Values estimated by a neural network (not first-principles results)

| crystal | symmetry | functional | C_abs/V of a small sphere in water (400–700 nm) [μm²/μm³] |
|---|---|---|---|
| CeAl2Sn2 | I4/mmm | ML-r2SCAN meta-GGA | 11.4 |
| Mg2IrAg | P4/mmm | ML-r2SCAN meta-GGA | 21.9 |
| Y3Sc2Si5Ni5As5 | Cm | ML-r2SCAN meta-GGA | 12.3 |
| La18Zn16Ge5 | P2/m | ML-r2SCAN meta-GGA | 19.3 |
| SrFeNbIr2 | Pm | ML-r2SCAN meta-GGA | 10.8 |
| LaPt3Cu2 | P6/mmm | ML-r2SCAN meta-GGA | 14.6 |
| Er8Re12Si15Ge5 | C2/m | ML-r2SCAN meta-GGA | 9.1 |
| La2ZnGe3 | Amm2 | ML-r2SCAN meta-GGA | 14.2 |
| MgZnIrOsAu8 | I4/mmm | ML-r2SCAN meta-GGA | 16.9 |
| La2Cu3Au4 | Cmce | ML-r2SCAN meta-GGA | 20.7 |
| YHf2Pd8 | C2/m | ML-r2SCAN meta-GGA | 12.7 |
| Mn2V3Cr6W | C2/m | ML-r2SCAN meta-GGA | 8.06 |
| Sc3Ge10Pt | P6/mmm | ML-r2SCAN meta-GGA | 10.5 |
| Al3CoNi2 | P4/mmm | ML-r2SCAN meta-GGA | 18.8 |
| MnIn4Co6PbS6 | P63/mmc | ML-r2SCAN meta-GGA | 13.3 |
| LaAuIrGa2 | Imm2 | ML-r2SCAN meta-GGA | 19.1 |
| MnIrInAl | F-43m | ML-r2SCAN meta-GGA | 14.8 |
| LaNiCr3 | Pnma | ML-r²SCAN+U | 12.5 |
| Sr2RuIrGa4 | Amm2 | ML-r2SCAN meta-GGA | 25.6 |
| FeCu2Pt9RhAu3 | Pm | ML-r2SCAN meta-GGA | 13.6 |
| Zr5Sc5Ir5Pd2Pt3 | Pm | ML-r2SCAN meta-GGA | 14.2 |
| Mn2ZnIr3W2 | P4mm | ML-r2SCAN meta-GGA | 8.91 |
| TeInSi | P21/m | ML-r2SCAN meta-GGA | 8.12 |
| Pd13S3 | Fd-3m | ML-r2SCAN meta-GGA | 18.0 |